| Compound | Space group | Case | Functional | Remark | Result |
|---|---|---|---|---|---|
| glassy La₂₅.₁Si₇.₅Hf₄.₉O₆₂.₅ | - | - | ML-r2SCAN meta-GGA | a learned potential made the glass | DC dielectric constant 20.6 |
| Au₃Ta on an amorphous ZrO₂ substrate, with 4.5 O/nm² at the interface | - | - | ML-r2SCAN meta-GGA | a learned potential made the glass; this method failed a lab check | effective gate work function φm,eff 4.82 eV |
| Ga6 Nb7 | R-3m | - | ML-r2SCAN meta-GGA | - | ωp 2.70 eV |
| Y2Bi4O8Te | P4/mmm | (001) surface | ML-r2SCAN+rVV10 | - | ionisation energy 5.19 eV |
| BaPdPtIn5 | P4/mmm | (001) surface | ML-RPBE | - | RPBE ΔE_ads(*H) 0.08 eV |
| amorphous Si84La16 oxynitride with 58% N | - | - | ML-r2SCAN+rVV10 | a learned potential made the glass | formation energy per atom (E_form) -1.95 eV per atom |
| magnesium metagermanate | C2/c | Ge–Mg exchange defect, charge: 0 | ML-r2SCAN meta-GGA | - | site-exchange energy for two neighboring atoms 2.26 eV |
| film of hexagonal Nb₃Se₄(10-10) on α-CaF₂(110) | - | - | ML-r2SCAN+rVV10 with HSE06 band edges | this method failed a lab check | electron injection barrier 2.82 eV |
| amorphous Si51Ca30B19 oxide | - | - | ML-r2SCAN with HSE06's shift | a learned potential made the glass; this method failed a lab check | predicted Tauc gap 6.73 eV |
| monolayer α-In₂Se₃ (tetrahedral In down) supported on Ga(010) | - | - | ML-r2SCAN+rVV10 | - | unrelaxed work of separation W_sep 0.47 J/m2 |
| Ca2 O6 Ru1 Sc1 | P2₁/c | - | ML-r2SCAN meta-GGA | without LO-TO splitting | ω_max(Γ) 765 cm^-1 |
| BeB2S4 | I4cm | - | ML-r2SCAN meta-GGA | - | ΔEf -0.63 eV per atom |
| P63/mmc Ru(10-11) on R-3 CaSnF6(11-20) | - | - | ML-r2SCAN+rVV10 with HSE06 band edges | this method failed a lab check | electron injection barrier 1.48 eV |
| α-GaF₃(01-12) with a t-ZrO₂(001) overlayer | - | - | ML-r2SCAN+rVV10 | this method failed a lab check | work of separation 1.52 J/m2 |
| amorphous Si69Fe31 oxide | - | - | ML-r2SCAN+rVV10 | a learned potential made the glass | formation energy per atom (E_form) -2.76 eV per atom |
| C1 Mo4 Si2(1 3 0) | Pbam | - | ML-r2SCAN meta-GGA | - | surface energy γ 2.35 J/m2 |
| Mg5 Sb2 Si1 | I-4m2 | - | ML-DD-r2SCANH | - | predicted VBM–CBM gap 1.05 eV |
| glassy GeTeSe (atomic ratio Ge:Te:Se = 19:9:72) | - | - | ML-r2SCAN+D3 | a learned potential made the glass | formation energy per atom (ΔEf) -0.07 eV per atom |
| Co1 Ni1 P1 | P4/nmm | Co–Ni exchange defect, charge: 0 | ML-r2SCAN meta-GGA | - | site-exchange energy for two neighboring atoms 0.69 eV |
| gold | Fm-3m | Ir at infinite dilution | ML-r2SCAN meta-GGA | - | impurity solution energy relative to its pure element 1.30 eV |
| crystalline Ta₃VN₄ on an amorphous SiO₂ substrate | - | - | ML-r2SCAN meta-GGA | a learned potential made the glass | unrelaxed work of separation 0.55 J/m2 |
| ordered Rb₂AgSb₀.₅As₀.₅ | Amm2 | Rbᵢ | ML-r2SCAN with HSE06 band edges | further charges may be stable | ε(+/0) − Ev 1.66 eV |
| Zn | Fm-3m | dilute Al solute | ML-r2SCAN meta-GGA | - | impurity solution energy relative to its pure element 0.05 eV |
| glassy La₁₉Si₁₃.₉Ti₃.₆O₆₃.₅ | - | - | ML-HSE06 hybrid DFT | a learned potential made the glass | predicted bandgap with tail states 5.09 eV |